ML estimates for real and hypothetical materials

When In3GeS2(PS4)2 (space group P21/m) is calculated with ML-r²SCAN (remark: without LO-TO splitting), the ω_max(Γ) is 546 1/cm.